Task: estimate the ML-r2SCAN+rVV10 with HSE06 band edges result for the YPd₃ (110) [Pm-3m]/CuAlTe₂ (001) [I-42d] interface (remark: this method failed a lab check).
Answer: electron barrier height 1.71 eV